Machine-learning estimates, not calculations

Compound	Symmetry	Case	Functional	Result
wurtzite ZnO	P63mc	Na on Zn's site next to interstitial N	ML-estimated DFT-HSE06	binding energy of the complex (energy released on pairing) for Na_{Zn}⁻ + Nᵢ⁰ ⇌ (Na_{Zn}-Nᵢ)⁻ 0.39 eV
CuAu-type InGaAs₂	-	tin-manganese pair (Sn_{Ga}–Mnᵢ), ordered alloy phase	ML-predicted DFT-HSE06	binding energy of the complex (energy released on pairing) for Sn_{Ga}⁺ + Mnᵢ⁰ + e⁻ ⇌ (Sn_{Ga}-Mnᵢ)⁰ 0.05 eV
2H-MoS₂	#194	chlorine-tin pair (Cl_{S}–Sn_{Mo})	surrogate DFT-HSE06	binding energy of the complex (energy released on pairing) for neutral pair from neutral constituents 1.51 eV
zinc-blende SiGe	-	carbon-indium pair (C_{Si}–In_{Ge}), ordered alloy phase	ML-DFT-HSE06	binding energy of the complex (energy released on pairing) for EF at midgap 0.52 eV
alpha-Al2O3	R-3c	Ga on Al's site next to N on O's site	surrogate DFT-HSE06	binding energy of the complex (energy released on pairing) for Ga_{Al}⁰ + N_{O}³⁺ ⇌ (Ga_{Al}-N_{O})³⁺ 0.23 eV
4H-SiC	-	complex of a vanadium substitutional on silicon and chromium in an interstitial position	ML-DFT-HSE06	binding energy of the complex (energy released on pairing) for vanadium_{Si}⁻ + Crᵢ⁰ ⇌ (vanadium_{Si}-Crᵢ)⁻ 1.23 eV
bixbyite In₂O₃	#206	calcium-yttrium pair (Ca_{In}–Y_{In})	ML-estimated DFT-HSE06	binding energy of the complex (energy released on pairing) for Ca_{In}⁰ + Y_{In}⁰ ⇌ (Ca_{In}-Y_{In})⁰ 0.09 eV
monoclinic HfO₂	#14	yttrium-lithium pair (Y_{Hf}–Liᵢ)	ML-predicted DFT-HSE06	binding energy of the complex (energy released on pairing) for Fermi level at the host's own trapped hole's level -0.01 eV
rutile TiO₂	#136	manganese-yttrium pair (Mn_{Ti}–Y_{Ti})	surrogate DFT-HSE06	binding energy of the complex (energy released on pairing) for Fermi level at the host's own trapped hole's level 0.04 eV
B3 AlAs	-	arsenic-nickel pair (As_{Al}–Niᵢ)	ML-estimated DFT-HSE06	binding energy of the complex (energy released on pairing) for neutral pair from neutral constituents 0.54 eV
beta-Ga₂O₃	-	aluminum-phosphorus pair (Al_{Ga}–P_{O})	surrogate DFT-HSE06	binding energy of the complex (energy released on pairing) for neutral pair from neutral constituents -0.23 eV
diamond cubic Si	#227	antimony-copper pair (Sb_{Si}–Cuᵢ)	ML-predicted DFT-HSE06	binding energy of the complex (energy released on pairing) for Sb_{Si}⁺ + Cuᵢ⁰ ⇌ (Sb_{Si}-Cuᵢ)⁺ 0 eV
BN	#216	gallium-hafnium pair (Ga_{B}–Hf_{B})	estimated DFT-HSE06	binding energy of the complex (energy released on pairing) for Ga_{B}⁰ + Hf_{B}⁰ ⇌ (Ga_{B}-Hf_{B})⁰ 0.52 eV
beta-Si₃N₄	-	hydrogen-lithium pair (Hᵢ–Liᵢ)	ML-DFT-HSE06	binding energy of the complex (energy released on pairing) for Hᵢ⁺ + Liᵢ⁺ ⇌ (Hᵢ-Liᵢ)²⁺ -0.59 eV
2H-WSe2	P63/mmc	O on Se's site next to Si on W's site	estimated DFT-HSE06	binding energy of the complex (energy released on pairing) for EF at the CBM 0.21 eV
InGaZnO₄	#10	potassium-vacancy pair (K_{Ga}–V_{Zn}), ordered alloy phase	ML-DFT-HSE06	binding energy of the complex (energy released on pairing) for K_{Ga}⁻ + V_{Zn}²⁻ ⇌ (K_{Ga}-V_{Zn})³⁻ 0.36 eV
wurtzite AlN	P63mc	B on Al's site next to Fe on Al's site	ML-estimated DFT-HSE06	binding energy of the complex (energy released on pairing) for EF at midgap 0.15 eV
HfZrO₄	#7	lutetium-silicon pair (Lu_{Zr}–Si_{Zr}), ordered alloy phase	surrogate DFT-HSE06	binding energy of the complex (energy released on pairing) for Lu_{Zr}⁻ + Si_{Zr}²⁻ ⇌ (Lu_{Zr}-Si_{Zr})³⁻ -0.12 eV
wurtzite GaN	-	aluminum-yttrium pair (Al_{Ga}–Y_{Ga})	ML-predicted DFT-HSE06	binding energy of the complex (energy released on pairing) for Al_{Ga}⁰ + Y_{Ga}⁰ ⇌ (Al_{Ga}-Y_{Ga})⁰ 0.03 eV
ZrSiO₄	#141	strontium-oxygen pair (Sr_{Si}–Oᵢ)	surrogate DFT-HSE06	binding energy of the complex (energy released on pairing) for Sr_{Si}⁰ + Oᵢ⁰ ⇌ (Sr_{Si}-Oᵢ)⁰ 1.53 eV
sinoite (Si₂N₂O)	-	beryllium-germanium pair (Be_{Si}–Ge_{Si})	surrogate DFT-HSE06	binding energy of the complex (energy released on pairing) for EF at the CBM -1.67 eV
2H-WS2	P63/mmc	Cl on S's site next to P on W's site	ML-DFT-HSE06	binding energy of the complex (energy released on pairing) for neutral pair from neutral constituents 1.83 eV
baddeleyite (ZrO₂)	-	vacancy-lithium pair (V_{O}–Liᵢ)	estimated DFT-HSE06	binding energy of the complex (energy released on pairing) for V_{O}²⁺ + Liᵢ⁺ ⇌ (V_{O}-Liᵢ)³⁺ -0.11 eV
C	Fd-3m	B on C's site next to Pt on C's site	ML-DFT-HSE06	binding energy of the complex (energy released on pairing) for neutral pair from neutral constituents 3.12 eV
zinc-blende GaAs	F-43m	Mo on Ga's site next to Sc on Ga's site	ML-predicted DFT-HSE06	binding energy of the complex (energy released on pairing) for EF at the VBM 0.02 eV
A-type La₂O₃	-	selenium-nitrogen pair (Se_{O}–Nᵢ)	ML-DFT-HSE06	binding energy of the complex (energy released on pairing) for EF at midgap 0.34 eV
wurtzite BeO	P63mc	B on Be's site next to N on O's site	ML-DFT-HSE06	binding energy of the complex (energy released on pairing) for neutral pair from neutral constituents 7.38 eV
argutite (GeO₂)	-	silicon-carbon pair (Si_{Ge}–Cᵢ)	ML-DFT-HSE06	binding energy of the complex (energy released on pairing) for Si_{Ge}⁰ + Cᵢ⁴⁺ ⇌ (Si_{Ge}-Cᵢ)⁴⁺ 0.43 eV
cubic CaF₂	-	gallium-hafnium pair (Ga_{Ca}–Hf_{Ca})	ML-DFT-HSE06	binding energy of the complex (energy released on pairing) for Ga_{Ca}⁻ + Hf_{Ca}⁺ ⇌ (Ga_{Ca}-Hf_{Ca})⁰ 1.14 eV
zinc-blende GaP	-	scandium-hydrogen pair (Sc_{Ga}–Hᵢ)	surrogate DFT-HSE06	binding energy of the complex (energy released on pairing) for Sc_{Ga}⁰ + Hᵢ⁺ ⇌ (Sc_{Ga}-Hᵢ)⁺ 0.35 eV
alpha-quartz SiO2	P3221	Li on Si's site next to Nb on Si's site	ML-DFT-HSE06	binding energy of the complex (energy released on pairing) for neutral pair from neutral constituents 5.13 eV